Estimates, from a fitted model

For each compound: ML-estimated bandgap [electron-volts]; ML-estimated bulk modulus K [GPa]; ML-estimated formation enthalpy [eV per atom]
Ni0.9La3TlMn0.1S7 | 1.5, 57, -1.76
K4SiSe4 | 2.9, 17.8, -1.29
Sb2Se2.37S0.63 (No. 62) | 1.2, 29.5, -0.26
K4Zr2Nb2W2O17 | 3.4, 69, -2.79
As2S2.85Te0.15 | 2.2, 14.8, -0.17
Ag2SnF6 (P-3m1) | 4.0, 41.4, -1.99
Mg2NBr | 3.7, 78, -1.28
MnAsS3 | 2.1, 32.0, -0.53